These calculated values have been blurred a little, so none is exact

When a complex of W substituting for Hf and Si substituting for Hf at nearest-neighbour separation in monoclinic HfO2 (space group P21/c) is calculated with approximate HSE06, the pair binding energy at total charge 0 is 0.2 eV.